In place of calculations or measurements, all entries below give a machine-learned model's estimate of what the named method would yield. Some random noise has been added.

The table lists the estimated HSE06 pair binding energy for an added O atom on top of the layer and Br substituting for Se side by side in monolayer MoSe2 (remark: all defects neutral) as 1.4 eV.
Evaluating the pair binding energy for Cd at a site normally held by Ge as a nearest neighbour of substitutional Cd in germanium (remark: all defects neutral) with estimated HSE06 gives about 0.81 eV.
Density functional theory with estimated HSE06 puts the pair binding energy for the first-neighbour pair formed by Se at a site normally held by N and an extra Ti atom between lattice sites in wurtzite AlN (remark: all defects neutral) at -0.33 eV.
For the relaxed separation work (lower of the values for leaving the impurity on the film or on the substrate) for Au(111) on Mo-ended rhombohedral MoB2-type MoB2(0001) with O impurities at 1.1e15 cm⁻² where the two meet (remark: not checked against measurements), the estimated r2SCAN value is 0.45 J/m2.
For the relaxed separation work for the interface between Cu(111) and Nb2C(01-11) (anti-CdI2 structure) containing 2.8 N atoms per square nanometre (remark: this method has passed no lab check, and failed one on pairs that react), the estimated r2SCAN+rVV10 value is 1.9 J/m2.
Entry for Pt(001) on RuO2(100) (rutile structure) with 10.8 atoms/nm² of F trapped beneath the film (remark: this method has passed no lab check, and failed one on pairs that react): estimated r2SCAN+rVV10 relaxed interfacial work of separation = 1.9 J/m².
If estimated r2SCAN+rVV10 is used for TiSi2(001) (C54 structure) covered first with 9.4 Si atoms per square nanometre and then with Sn(100) (remark: this method has passed no lab check, and failed one on pairs that react), the resulting interfacial work of separation is 1.1 J/m2.
The estimated HSE06 functional places the complex binding energy (sum of the two neutral formation energies minus that of the neutral pair) for the product of one W atom adsorbed on the sheet falling into the Mo vacancy in monolayer MoTe2 at 3.9 eV.
Property: binding energy (neutral pair relative to its separate neutral parts, positive if bound); system: a single vanadium interstitial and a single Cl interstitial in adjacent positions in the bulk 2H-WSe2 lattice; estimated HSE06 value: 2.2 eV.
With the estimated HSE06 functional, the pair binding energy (energy of the isolated neutral defects minus that of the neutral pair) for the Cl-on-Se substitution next to C on the Se sublattice in bulk 2H-WSe2 works out to 1.04 eV.
When the RuAl(110)/MnP-type NiGe(011) junction incorporating 0.55 ML of C (remark: this method has passed no lab check, and failed one on pairs that react) is treated with estimated r2SCAN+rVV10, the relaxed work of adhesion is 2.2 J/m2.
System: a layer of Bi(0001) on a substrate of ZrO2(101) (tetragonal zirconia structure) with a sheet density of 1.3e15 C atoms per cm² sandwiched between them (remark: this method failed a lab check: a work of adhesion's change between two substrates); functional: estimated r2SCAN+rVV10; interfacial work of separation (both surfaces relaxed, impurity retained by the one that binds it more strongly): 0.8 J/m2.
At the estimated HSE06 level, the defect-defect binding energy for a single Zr atom replacing Si as a nearest neighbour of a substitutional Ag atom in Si (remark: all defects neutral) is about 1.4 eV.
